Machine-learning estimates, not calculations

ML-HSE06 predicts that a single Mn interstitial and Y on the Hf sublattice on neighbouring sites in monoclinic HfO2 has a binding energy in the neutral charge state of 3.39 eV.